Surrogate-model predictions

| formula | theory | remark | result |
|---|---|---|---|
| orthorhombic V2B3(111)/WC-type ZrTe(10-11) junction | ML-predicted r2SCAN+rVV10 | - | work of separation per unit area 2.85 J/m2 |
| Pm-3m RbAu(100) on Pm-3m KTaO3(100) | ML-predicted r2SCAN+rVV10 | - | work of separation per unit area 0.87 J/m2 |
| R-3m PdCoO2(0001) on Cmcm ZrSi2(021) | ML-predicted r2SCAN+rVV10 | - | work of separation per unit area 5.02 J/m2 |
| tetragonal HfO2(100)/trigonal Li2ZrF6(10-10) junction | ML-predicted r2SCAN+rVV10 | - | work of separation per unit area 1.04 J/m2 |
| tetragonal CuAl2(101)/trigonal Te(10-10) junction | ML-predicted r2SCAN+rVV10 | this method failed a lab check: work of separation | work of separation per unit area 1.08 J/m2 |
| Fm-3m LaS(100) on P63/mmc PdTe(10-11) | ML-predicted r2SCAN+rVV10 | - | work of separation per unit area 1.61 J/m2 |
| orthorhombic YSi(010)/hexagonal PtSn(10-10) junction | ML-predicted r2SCAN+rVV10 | - | work of separation per unit area 1.8 J/m2 |
| monoclinic CoGe(001)/scheelite-type SrZnF4(001) junction | ML-predicted r2SCAN+rVV10 | this method failed a lab check: work of separation | work of separation per unit area 0.82 J/m2 |
| F-43m TbNiSb(110) on R-3m KBiS2(10-14) | ML-predicted r2SCAN+rVV10 | - | work of separation per unit area 1.07 J/m2 |
| P42/mnm RuO2(100) on Fm-3m Au(111) | ML-predicted r2SCAN+rVV10 | - | work of separation per unit area 0.91 J/m2 |
| Pm-3m LaMg(100) on Pmc21 InGaN2(010) [wurtzite (10-10)] | ML-predicted r2SCAN+rVV10 | this method failed a lab check: work of separation | work of separation per unit area 2.62 J/m2 |
| TiN(001) on PbWO4(001) (scheelite structure) | ML-predicted r2SCAN+rVV10 | this method failed a lab check: a work of adhesion's change between two substrates | interface separation energy 1.22 J/m2 |
| C40 NbGe2(0001)/hexagonal PdTe(0001) junction | ML-predicted r2SCAN+rVV10 | - | work of separation per unit area 2.77 J/m2 |
| cubic InAs(110)/rhombohedral CuInO2(01-12) junction | ML-predicted r2SCAN+rVV10 | - | work of separation per unit area 1.05 J/m2 |
| R-3m HgIn(11-20) on P42/mnm SnO2(101) | ML-predicted r2SCAN+rVV10 | this method failed a lab check: work of separation | work of separation per unit area 1.47 J/m2 |
| cubic BaF2(110)/hexagonal InN(11-20) junction | ML-predicted r2SCAN+rVV10 | - | work of separation per unit area 0.76 J/m2 |